Machine-learning estimates, not calculations

surrogate HSE06 run on 4H-CSi, Feᵢ-Cl_C complex (remark: shallow levels aren't counted) finished: transition level above valence band (+3/+2) = 1.43 eV
ML-estimated HSE06 run on baddeleyite (O₂Zr), Ta_Zr-Cd_Zr complex (remark: shallow levels aren't counted) finished: transition level below conduction band (-1/-2) = 0.24 eV
ML-HSE06 run on monoclinic ordered Hf₀.₅Zr₀.₅O₂ [Pc, monoclinic], Liᵢ-N_O complex, an ordered alloy (remark: shallow levels aren't counted) finished: transition level above valence band (0/-2) = 5.39 eV
surrogate r2SCAN run on polar orthorhombic HfO₂ [Pca2₁, orthorhombic], diffusion of O-site P via O vacancies, q=-1 finished: migration barrier = 2.86 eV